KCu2NbSe4 [Ama2, No. 40], Co_Cu defect / ML-r2SCAN+rVV10 with HSE06 band edges (remark: further charges may be stable) / (0/+) defect level above the top of the valence band 0.52 eV
BaAl2(P2O7)2 [P-1], Ti on Al's site / ML-hybrid DFT (HSE06) (remark: further charges may be stable) / (0/+) defect level above the top of the valence band 3.57 eV
Nb4Tc2O17 [P321, No. 150], V_O defect / ML-DD-RSH-CAM (remark: further charges may be stable) / (0/+) defect level above the top of the valence band 4.02 eV
LiBeP [R3m], interstitial H / ML-DD-RSH-CAM (remark: further charges may be stable) / (0/+) defect level above the top of the valence band 0.96 eV
Ba2MgC6O6N6 [R-3, No. 148], Al_Mg defect / ML-DD-RSH-CAM (remark: further charges may be stable) / (0/+) defect level above the top of the valence band 5.96 eV
Sr2AlSbS5 [Cmc2_1, No. 36], Sr_Al defect / ML-hybrid DFT (HSE06) (remark: further charges may be stable) / (0/+) defect level above the top of the valence band 0.17 eV
ScVO2(SeO3)2 [P2_1/c, No. 14], F_O defect / ML-hybrid DFT (HSE06) (remark: further charges may be stable) / (0/+) defect level above the top of the valence band 1.87 eV
Ba2AcPuO6 [P21/c], O vacancy / ML-r2SCAN with HSE06 band edges (remark: further charges may be stable) / (0/+) defect level above the top of the valence band 2.81 eV
Ag10Si4O13 [P-1, No. 2], F_O defect / ML-hybrid DFT (HSE06) (remark: further charges may be stable) / (0/+) defect level above the top of the valence band 1.58 eV
Tl2(IO3)3 [P-1, No. 2], Cl_O defect / ML-DD-RSH-CAM (remark: further charges may be stable) / (0/+) defect level above the top of the valence band 2.71 eV
Te6S3O20 [Pmn2_1, No. 31], Te_i defect / ML-hybrid DFT (HSE06) (remark: further charges may be stable) / (0/+) defect level above the top of the valence band 2.48 eV
BaLa2S4 [Fd-3m, No. 227], Zr_La defect / ML-hybrid DFT (HSE06) (remark: further charges may be stable) / (0/+) defect level above the top of the valence band 2.83 eV
MgZnCd2Sn2As8 [I-4, No. 82], V_As defect / ML-hybrid DFT (HSE06) (remark: further charges may be stable) / (0/+) defect level above the top of the valence band 0.54 eV
Cd4Se3O [Pmn2_1, No. 31], Se_Cd defect / ML-hybrid DFT (HSE06) (remark: further charges may be stable) / (0/+) defect level above the top of the valence band 0.61 eV
SrHfO3 [C2/c, No. 15], I_O defect / ML-r2SCAN with HSE06 band edges (remark: further charges may be stable) / (0/+) defect level above the top of the valence band 5.05 eV
Pb12O17 [P1, No. 1], N_O defect / ML-hybrid DFT (HSE06) (remark: further charges may be stable) / (0/+) defect level above the top of the valence band 0.62 eV